A fitted model's guesses for materials that may not exist

ML-r²SCAN+rVV10 with HSE06 band edges gives the F_Se defect in ordered CaTe0.25Se0.75 (Pmm2, #25) (remark: further charges may be stable) a (0/+) defect level above the top of the valence band of 2.35 eV.

ML-r²SCAN with HSE06 band edges gives the O_i defect in WBi2O6 (C2/m, #12) (remark: further charges may be stable) a (0/+) defect level above the top of the valence band of 0.97 eV.

ML-HSE predicts that the Mn_K defect in K2CuMn2(SH)S3 (Pmc21, #26) (remark: further charges may be stable) has a (0/+) defect level above the top of the valence band of 1.72 eV.

ML-r²SCAN with HSE06 band edges gives the C_O defect in scheelite LaNbO4 (remark: further charges may be stable) a (0/+) defect level above the top of the valence band of 3.35 eV.

ML-r²SCAN with HSE06 band edges predicts that the Fe_Zr defect in cubic ZrW2O8 (P213, #198) (remark: further charges may be stable) has a (0/+) defect level above the top of the valence band of 1.36 eV.

ML-DD-RSH-CAM predicts that the V_N defect in ordered Sc0.25Al0.75N (Cm, #8) (remark: further charges may be stable) has a (0/+) defect level above the top of the valence band of 4.16 eV.

ML-r²SCAN with HSE06 band edges predicts that the Gd_Mg defect in cubic Mg2Si (remark: further charges may be stable; 4f levels left out) has a (0/+) defect level above the top of the valence band of 0.54 eV.

ML-r²SCAN with HSE06 band edges predicts that O on Ti's site in Rb2Ti2O5 (Pbam) (remark: further charges may be stable) has a (0/+) defect level above the top of the valence band of 1.31 eV.

ML-HSE predicts that the W_i defect in Ba2WO5 (Cmc21, #36) (remark: further charges may be stable) has a (0/+) defect level above the top of the valence band of 3.99 eV.

ML-r²SCAN+rVV10 with HSE06 band edges predicts that the In_Cd defect in ordered CdTe0.5S0.5 (P3m1, #156) (remark: further charges may be stable) has a (0/+) defect level above the top of the valence band of 0.92 eV.

ML-HSE gives the Hf_i defect in La2Hf2O7 (C2/m, #12) (remark: further charges may be stable) a (0/+) defect level above the top of the valence band of 5.08 eV.

ML-r²SCAN with HSE06 band edges gives the H_i defect in LaTa3O9 (C2/m, #12) (remark: further charges may be stable) a (0/+) defect level above the top of the valence band of 3.74 eV.

ML-HSE gives the Na_i defect in NaH (Fm-3m, #225) (remark: further charges may be stable) a (0/+) defect level above the top of the valence band of 4.65 eV.

ML-r²SCAN with HSE06 band edges predicts that the H_i defect in CdNb2O6 (C2/m, #12) (remark: further charges may be stable) has a (0/+) defect level above the top of the valence band of 3.80 eV.

ML-DD-RSH-CAM predicts that the H_i defect in Tb2CdS4 (Fd-3m, #227) (remark: further charges may be stable; 4f levels left out) has a (0/+) defect level above the top of the valence band of 2.38 eV.

ML-r²SCAN+rVV10 with HSE06 band edges predicts that the Zn_Cd defect in ordered CdSe0.2S0.8 (R3m, #160) (remark: further charges may be stable) has a (0/+) defect level above the top of the valence band of 0.01 eV.

ML-HSE predicts that the Cl_O defect in rock-salt MgO (remark: further charges may be stable) has a (0/+) defect level above the top of the valence band of 6.55 eV.

ML-DD-RSH-CAM gives Se on Sb's site in B24SbAs23 (P31m) (remark: further charges may be stable) a (0/+) defect level above the top of the valence band of 1.51 eV.

ML-HSE gives Mo on V's site in V2O5 (Pnma) (remark: further charges may be stable) a (0/+) defect level above the top of the valence band of 2.69 eV.

ML-r²SCAN+rVV10 with HSE06 band edges predicts that Al on Mg's site in MgCdGe2As4 (I-4) (remark: further charges may be stable) has a (0/+) defect level above the top of the valence band of 1.08 eV.

ML-r²SCAN with HSE06 band edges predicts that the V_F defect in TlGeClF2 (P21/m, #11) (remark: further charges may be stable) has a (0/+) defect level above the top of the valence band of 2.42 eV.

ML-HSE gives interstitial H in Rb2Pd3Se4 (Fddd) (remark: further charges may be stable) a (0/+) defect level above the top of the valence band of 0.96 eV.

ML-HSE predicts that the Al_Mg defect in MgCd2ZnTe4 (I-4, #82) (remark: further charges may be stable) has a (0/+) defect level above the top of the valence band of 2.15 eV.

ML-HSE predicts that the Te_Cd defect in ordered Cd0.75Zn0.25Te (P-43m, #215) (remark: further charges may be stable) has a (0/+) defect level above the top of the valence band of 0.48 eV.

ML-HSE gives F on O's site in Ba2Y2O5 (C2/m) (remark: further charges may be stable) a (0/+) defect level above the top of the valence band of 4.39 eV.

ML-HSE gives La on Gd's site in KGdMo2O8 (P-1) (remark: further charges may be stable) a (0/+) defect level above the top of the valence band of 0.97 eV.

ML-r²SCAN with HSE06 band edges predicts that the N_O defect in CaGe2B2O8 (P-1, #2) (remark: further charges may be stable) has a (0/+) defect level above the top of the valence band of 1.44 eV.

ML-HSE predicts that the O_i defect in CuIn3O6 (Ia-3, #206) (remark: further charges may be stable) has a (0/+) defect level above the top of the valence band of 0.75 eV.

ML-HSE predicts that the Dy_Gd defect in Gd2GeO5 (Pnma, #62) (remark: further charges may be stable; 4f levels left out) has a (0/+) defect level above the top of the valence band of 0.57 eV.

ML-HSE gives Fe on Mo's site in MoSe2 (P63/mmc) (remark: further charges may be stable) a (0/+) defect level above the top of the valence band of 0.15 eV.

ML-DD-RSH-CAM predicts that the Zn_As defect in Zn2Sn2As3P (Fmm2, #42) (remark: further charges may be stable) has a (0/+) defect level above the top of the valence band of 0.57 eV.

ML-HSE gives the Te_N defect in Y6Zr3W3N16 (Pm, #6) (remark: further charges may be stable) a (0/+) defect level above the top of the valence band of 2.05 eV.